Ba6Li14Te4N13O4 (P21) by ML-r2SCAN+rVV10 → energy separation to the next conduction band 0.06 eV
SrGaAlO4 (C2) by ML-r2SCAN → energy separation to the next conduction band 2.52 eV
ScCr(PO4)2 (I-4m2) by ML-r2SCAN → energy separation to the next conduction band 0.35 eV
CuTaVO6 (P-31c) by ML-r2SCAN → energy separation to the next conduction band 0.02 eV
KAcSeS (R3m) by ML-r2SCAN+rVV10 → energy separation to the next conduction band 1.93 eV
C2H8AuBrN4S2 (C2/c) by ML-r2SCAN+rVV10 → energy separation to the next conduction band 0.07 eV
LaTiTaO6 (Pna21) by ML-r2SCAN → energy separation to the next conduction band 0.00 eV
Cd2PtO4 (Pbam) by ML-r2SCAN → energy separation to the next conduction band 0.69 eV
LaCrO4I (C2/m) by ML-r2SCAN → energy separation to the next conduction band 0.04 eV
Rb3SrBr6 (P-1) by ML-r2SCAN+rVV10 → energy separation to the next conduction band 2.11 eV
C10H10CdCl2N2S2 (C2/c) by ML-r2SCAN+rVV10 → energy separation to the next conduction band 0.02 eV
BaCa2As2 (I4/mmm) by ML-r2SCAN → energy separation to the next conduction band 0.59 eV
AgVO2(SeO3) (Pbcm) by ML-r2SCAN → energy separation to the next conduction band 0.00 eV
YAlWO6 (P-31c) by ML-r2SCAN → energy separation to the next conduction band 0.04 eV
CsMgInCl6 (P21) by ML-r2SCAN+rVV10 → energy separation to the next conduction band 0.65 eV
Na4Sr2SiP4 (Cc) by ML-r2SCAN → energy separation to the next conduction band 0.60 eV
PoSiO4 (I41/amd) by ML-r2SCAN → energy separation to the next conduction band 0.12 eV
BaH11C18SeCl3 (P3m1) by ML-r2SCAN+rVV10 → energy separation to the next conduction band 0.17 eV
NaCaBe2(PrO3)2F (Cc) by ML-r2SCAN → energy separation to the next conduction band 0.27 eV
Rb2GeTeSe2 (C2/m) by ML-r2SCAN+rVV10 → energy separation to the next conduction band 0.91 eV
Y7Sc4AlN12 (Cm) by ML-r2SCAN → energy separation to the next conduction band 0.75 eV
AgZn2AlTe4 (I-42m) by ML-r2SCAN+rVV10 → energy separation to the next conduction band 0.64 eV
Na3RhF6 (Fmmm) by ML-r2SCAN → energy separation to the next conduction band 0.02 eV
CrSiS3 (R-3) by ML-r2SCAN+rVV10 → energy separation to the next conduction band 0.17 eV
Sr7CaLa8Al8S32 (P21/m) by ML-r2SCAN → energy separation to the next conduction band 0.06 eV
BaYAlO4 (I4mm) by ML-r2SCAN+U → energy separation to the next conduction band 1.51 eV
Rb2Sn2(NH3) (P21/c) by ML-r2SCAN+rVV10 → energy separation to the next conduction band 0.15 eV
Ba2Ga2O5 (P4/mmm) by ML-r2SCAN → energy separation to the next conduction band 2.62 eV
Sr10InNb5Te24 (P1) by ML-r2SCAN → energy separation to the next conduction band 0.04 eV
Ga7NdP8 (F-43m) by ML-r2SCAN → energy separation to the next conduction band 0.03 eV
Ca2Ga2Se2S3 (P-3m1) by ML-r2SCAN+rVV10 → energy separation to the next conduction band 0.53 eV
BaLaAuTe3 (P1) by ML-r2SCAN → energy separation to the next conduction band 0.33 eV